Machine-learning estimates, not calculations

Within ML-predicted r2SCAN+rVV10, HoS(100) [Fm3̄m]/ZnSiAs₂(100) [I4̄2d] (remark: this method failed a lab check: work of separation) is found to have a work of interfacial separation of 0.89 J/m².